Machine-learning estimates for possibly hypothetical materials:

At the ML-DFT (r2SCAN) level, Ga2Co3NiB8W2 (Pmmm) shows a formation energy of -0.21 eV per atom.
According to ML-r²SCAN+rVV10, BiGeSe (Cm) has a predicted band gap of 0.00 eV.
At the ML-hybrid DFT (HSE06) level, triclinic BaMg3Sc6SiSe15 (P1) shows a predicted band gap of 2.10 eV.
At the ML-DFT (r2SCAN) level, Li3Zn2SbO6 (C2/m) shows a bulk modulus of 113 GPa.
At the ML-DFT (r2SCAN) level, monoclinic Ba3MgGa (C2/m) shows a plasma frequency of 1.71 eV.
At the ML-DFT (r2SCAN) level, crystalline Ta3YN4 on an a-ZrO2 substrate, with 7 O/nm² at the interface (remark: a learned potential made the glass; this method failed a lab check) shows an effective work function of 4.16 eV.
According to ML-r²SCAN+rVV10, amorphous Ta52La19Ca18Ba11 oxynitride with 37% N (remark: a learned potential made the glass) has a formation energy of -2.59 eV/atom.
At the ML-DFT (r2SCAN) level, In18.7Si13.4Zn4.6Ga1.5O61.8 glass (remark: a learned potential made the glass) shows a static dielectric constant of 10.8.
According to ML-hybrid DFT (HSE06), the (01-1) surface of CuTiF6 (P-1) (from the bulk band edges) has an ionization potential of 10.00 eV.
According to ML-DFT (r2SCAN), La5Ge3Zr (P63/mcm) has a predicted band gap of 0.00 eV.
According to ML-r²SCAN+rVV10, Si0.448B0.431N0.121:H glass (42 at.% H, density 1.835 g/cm³) (remark: a learned potential made the glass) has a Young's modulus of 68 GPa.
At the ML-HSE06 on a learned potential's paths level, vacancy-mediated K self-diffusion in orthorhombic KCaO2 (Pnma) (ion charge: 1, path: the easiest) shows a migration barrier of 0.49 eV.
At the ML-hybrid DFT (HSE06) level, triclinic Na2GdCdCu2F11 (P-1) shows a predicted band gap of 4.93 eV.
According to ML-DFT (r2SCAN), monoclinic CaZr4O9 (10-1) (C2/m) has an ionization potential of 6.59 eV.
According to ML-r²SCAN+rVV10 with HSE06 band edges, Ni(001) on BeAl2O4(101) (olivine structure) has an electron barrier of 4.55 eV.
At the ML-r²SCAN with HSE06's shift level, amorphous Ga32Sn27W25Ge16 oxide (remark: a learned potential made the glass; this method failed a lab check) shows a predicted Tauc gap of 3.94 eV.
At the ML-r²SCANh level, Ca5Nb2O10 (Cmc21) shows an electronic permittivity of 3.61.
According to ML-DFT (r2SCAN), HgZnGe2Sb4 (P3m1) has a predicted band gap of 0.00 eV.
At the ML-r²SCAN with HSE06's shift level, La24.4Y12.6Sr6.5O45.1N11.3 glass (remark: a learned potential made the glass; this method failed a lab check) shows a predicted Tauc gap of 3.03 eV.
At the ML-r²SCAN+rVV10 with HSE06 band edges level, the V(B) defect in monoclinic Co2BPSe6 (P21/c) (in the growth that favours it most) (remark: further charges may be stable) shows a formation energy with Fermi level in mid gap of 1.00 eV.
According to ML-r²SCAN+rVV10, the (11-20) surface of CsAuS (R-3) has an ionization potential of 3.76 eV.
According to ML-HSE06 + SOC, the GaAs/GaSb heterojunction (substrate: In0.9375Ga0.0625As(110)) (remark: this method failed a lab check) has a hole barrier from the first layer into the second of -0.41 eV.
At the ML-DFT (r2SCAN) level, Hf2InSe (Cmcm) shows a bulk modulus of 105 GPa.
According to ML-DFT (r2SCAN), cubic ZrSc7Zn4Ag4 (Fm-3m) has a formation energy of -0.28 eV per atom.
At the ML-DFT (r2SCAN) level, triclinic Sr10ZnBi6I3Br (P1) shows a bulk modulus of 23.9 GPa.
According to ML-DFT (r2SCAN), cubic VRhBe4 (100) (F-43m) has a work function of 4.34 eV.
At the ML-r²SCAN and r²SCAN+rVV10 level, trigonal MgGa2Te4 (P3121) shows a static dielectric constant of 11.7.
According to ML-DFT (r2SCAN), monoclinic Fe3Co4NiRh16 (C2/m) has a plasma frequency of 3.64 eV.
At the ML-HSE06 + SOC level, the ZnxMg1−xS (x = 0.375)/In0.625Al0.125Ga0.25As0.375P0.625 heterojunction (substrate: ZnSe(001)) (remark: this method failed a lab check) shows an electron barrier from the first layer into the second of -0.48 eV.
According to ML-DFT (r2SCAN), the (210) surface of Zr2MoIn (Fm-3m) has a work function of 3.81 eV.
At the ML-r²SCAN+rVV10 level, amorphous Sn85Zn8Al7 oxide (remark: a learned potential made the glass) shows a Young's modulus of 129 GPa.
At the ML-DFT (r2SCAN) level, orthorhombic Si3OsTe2 (001) (Pnma) shows a work function of 4.62 eV.